Estimated by a model fitted to DFT

Compound  Method  Remark  Work of separation [J m-2]
Ag(110) grown on Co$_2$MnSn(100)  estimated r²SCAN+rVV10  -  2.82
ZnSe$_2$(110) grown on InSb(110)  estimated r²SCAN+rVV10  -  0.98
MgAg(110) grown on CuGaSe$_2$(101)  estimated r²SCAN+rVV10  this method failed a lab check: work of separation  1.09
Tl(0001) grown on TiB(101)  estimated r²SCAN+rVV10  -  2.24
ThRh$_3$(111) grown on Cu(111)  estimated r²SCAN+rVV10  -  3.34
Pt(100) grown on NaScO$_2$(0001)  estimated r²SCAN+rVV10  this method failed a lab check: work of separation  0.86
Ti$_3$Al(0001) grown on Au(110)  estimated r²SCAN+rVV10  -  3.62
Au(110) grown on Y$_5$Si$_3$(0001)  estimated r²SCAN+rVV10  -  3.76
Fddd TiSi2(001) on Pm-3m ScPd3(100)  estimated r²SCAN+rVV10  -  3.71
LaTaO$_4$(100) grown on Mg$_2$Si(110)  estimated r²SCAN+rVV10  -  1.01
Pm(0001) grown on Ru(0001)  estimated r²SCAN+rVV10  -  3.88
TbZn(100) grown on TlAgTe(001)  estimated r²SCAN+rVV10  this method failed a lab check: work of separation  2.15
Pd(111) grown on AlTaO$_4$(010)  estimated r²SCAN+rVV10  this method failed a lab check: work of separation  1.3
SrSnO$_3$(010) grown on TbN(100)  estimated r²SCAN+rVV10  -  2
Re(0001) grown on Ni$_3$Si(100)  estimated r²SCAN+rVV10  -  5.68
BaAg$_5$(0001) grown on Ta$_5$Ge$_3$(101)  estimated r²SCAN+rVV10  -  2.25
ScB$_2$(11$\bar{2}$0) grown on Pd$_3$S(001)  estimated r²SCAN+rVV10  -  3.53
Sr$_3$Ti$_2$O$_7$(001) grown on Cu$_2$ZnSnS$_4$(100)  estimated r²SCAN+rVV10  -  0.34
PbSb$_2$O$_6$(10$\bar{1}$1) grown on Cs$_2$O(0001)  estimated r²SCAN+rVV10  -  0.61
Mo$_5$Si$_3$(101) grown on SiS$_2$(100)  estimated r²SCAN+rVV10  this method failed a lab check: work of separation  1.17
Ru(10$\bar{1}$1) grown on Nb$_3$Ge(100)  estimated r²SCAN+rVV10  -  5.09
AlTi$_4$N$_3$(0001) grown on WSi$_2$(110)  estimated r²SCAN+rVV10  -  5.21
Ca$_2$PI(10$\bar{1}$4) grown on AlAs(110)  estimated r²SCAN+rVV10  -  0.58
Fddd TiSi2(010) on I41/amd BaCu2O2(001)  estimated r²SCAN+rVV10  this method failed a lab check: work of separation  2.28